Approximate values: calculated results with some random noise added.

Q: What is the approximate r2SCAN+rVV10 with HSE06 band edges valence offset (film less substrate) for As2Se3(010) [P2_1/c] grown on MgGeAs2(001) [I-42d]? A: 0.02 eV.
In the case of Cm AlGa3N4(010) [wurtzite (11-20)] on P-31m SrSb2O6(10-12), the valence offset (film less substrate) from approximate r2SCAN+rVV10 with HSE06 band edges is 2.77 eV.
The approximate r2SCAN+rVV10 with HSE06 band edges prediction for the valence offset (film less substrate) of BeO(10-10) [P6_3mc] grown on SrCaSn(001) [Pnma] is about -5.0 eV.
We consider CaS(100) [Fm-3m] grown on TaBO4(110) [I4_1/amd], for which the approximate r2SCAN+rVV10 with HSE06 band edges valence offset (film less substrate) is 3.0 eV.
